Estimated by a model fitted to DFT

1. α-aluminum(III) oxide, pair made of Nb on the Al site and La on the Al site: ML-HSE06 hybrid DFT binding energy (positive if they attract) (Fermi level at mid-gap) 0.31 eV
2. anatase titanium(IV) oxide in I4_1/amd, pair made of Mn on the Ti site and Al on the Ti site: ML-HSE06 hybrid DFT (remark: shallow levels aren't counted) transition level above valence band (+2/+1) 0.98 eV
3. C in Fd-3m, Bi migration by the interstitial mechanism, diamond-cubic, charge +1: surrogate r2SCAN meta-GGA migration barrier 5.81 eV
4. zinc-blende SiGe, pair made of Ru on the Si site and Ru on the Si site, ordered arrangement of the alloy atoms: surrogate HSE06 hybrid DFT binding energy (positive if they attract) (between neutral defects) 0.43 eV
5. 2H-aluminium nitride, pair made of Te on the N site and Ga on the Al site: ML-predicted HSE06 hybrid DFT binding energy (positive if they attract) (Ga_Al(0) + Te_N(-1) → Ga_Al–Te_N(-1)) 0.68 eV
6. β-gallium sesquioxide, pair made of Mg on the Ga site and Ag on the Ga site: surrogate HSE06 hybrid DFT (remark: shallow levels aren't counted) transition level below conduction band (0/-1) 3.06 eV
7. c-elemental silicon, pair made of a H interstitial defect and a Cu interstitial defect: ML-predicted HSE06 hybrid DFT binding energy (positive if they attract) (Cu_i(+1) + H_i(-1) → Cu_i–H_i(0)) 1.29 eV
8. hexagonal germanium(IV) oxide, pair made of a Na interstitial defect and Te on the O site: ML-predicted HSE06 hybrid DFT (remark: shallow levels aren't counted) transition level above valence band (+1/-1) 4.64 eV